Mn in I4̄3m, isolated Bi impurity; ML-r²SCAN; ΔH_sol (elemental solute reference): 0.7 eV